## Rb₄ThMo₄O₁₆ [C2/c], Zn atom occupying a Mo lattice site, Δμ at the growth limit of lowest defect ΔH_f
ML-r2SCAN with HSE06 band edges results
remark: further charges may be stable
formation energy with Fermi level in mid gap: 4.75 eV

## ZnCu₂Ni₁₀Pd₅ (10-1) [P2/c]
ML-RPBE results
adsorption energy of O by RPBE: 0.35 eV

## amorphous Al₂O₃-doped SiO₂ (8.7 mol% Al₂O₃)
ML-r2SCAN with HSE06's shift results
remark: a learned potential made the glass; this method failed a lab check
estimated Tauc gap: 7.14 eV

## La(SeO4)F [C2/m]
ML-r²SCAN results
static dielectric constant: 7.9

## Cd2Si2Sb3As [C2], (10-1) surface
ML-r²SCAN results
adsorption energy of N by r2SCAN: 0.19 eV

## LaCdNi₂ (001) [Pmma]
an ML model of the study of adsorption in HSE06 (starting from r2SCAN's structures) results
adsorption energy of H by HSE06: -0.55 eV

## SiF₄ [P4₂/m]
ML-r²SCAN results
static dielectric constant: 3.87

## SrLu2O4 [P42/n]
ML-r²SCAN results
remark: without LO-TO splitting
highest zone-center phonon: 628 cm-1

## MnSbHg (001) [P4/nmm]
ML-r²SCAN results
work function: 4.42 eV

## amorphous PbO-ZrO₂ (molar ratio 70:30)
ML-r2SCAN+rVV10 results
remark: a learned potential made the glass
density: 7.31 g/cm³

## Sc₄N [C2/m]
ML-r²SCAN results
bulk modulus: 75 GPa

## amorphous Si₀.₈₄Ti₀.₁₆O₁.₅N₀.₃₃
ML-r²SCAN results
remark: a learned potential made the glass
estimated gap with tail states: 2.24 eV